formula & space group & system & functional & remark & result \\
\hline
Ba₂GeSe₄ & Ama2 & - & ML-r2SCAN and r2SCAN+rVV10 & - & optical permittivity ε_opt 5.38 \\
Zr-ended Zr₂SnC(0001) (211 MAX type) covered by Ni(111) & - & - & ML-r2SCAN+rVV10 & this method failed a lab check & work of separation (WoS) 4.78 J/m² \\
B1 NdS(100) deposited on pyrochlore-type La₂Zr₂O₇(110) & - & - & ML-r2SCAN+rVV10 with HSE06 band edges & this method failed a lab check; 4f levels left out & n-type SBH 0.95 eV \\
intermetallic Na₂Pt & Pn3̄m & temp. 300 K & ML-r2SCAN+rVV10 & - & monoisotopic lattice thermal conductivity 1.89 W m-1 K-1 \\
monolayer ZrSe3 on Bi(01-12) & - & - & ML-r2SCAN+rVV10 with HSE06 band edges & this method failed a lab check & n-type SBH 0.43 eV \\
bismuth thulium sulfide (Bi₃TmS₆) & P2₁/m & (001)-oriented surface, from the bulk band edges & ML-r2SCAN+rVV10 & 4f levels left out & ionisation energy 5.90 eV \\
hafnium yttrium sulfide (HfY₁₅S₄) & P4/mmm & - & ML-DFT (r2SCAN) & - & Drude plasma frequency calculated with r2SCAN 1.72 eV \\
β-Al1.5Ga0.5O3/β-Al0.75Ga1.25O3 on β-AlGaO3(010) & - & - & an ML model of a dielectric-dependent hybrid+SOC & this method failed a lab check & valence band lineup (β-Al₁.₅Ga₀.₅O₃ measured from β-Al₀.₇₅Ga₁.₂₅O₃) -0.17 eV \\